Machine-learning estimates, not calculations

Fd-3m ZrMo2(111) on Fd-3m SrPd2(111) | ML-predicted r²SCAN+rVV10 | interfacial work of separation: 3.79 J/m²
Pm-3m CoGa(110) on P3221 SiO2(10-11) | ML-predicted r²SCAN+rVV10 (remark: this method failed a lab check: work of separation) | interfacial work of separation: 1.74 J/m²
F-43m ZnTe(110) covered by P63/mmc NbSe2(0001) | ML-predicted r²SCAN+rVV10 (remark: this method failed a lab check: work of separation) | interfacial work of separation: 0.25 J/m²
P-62m Pt2Ge(11-21) covered by Pmmn Ag3Sn(021) | ML-predicted r²SCAN+rVV10 | interfacial work of separation: 2.11 J/m²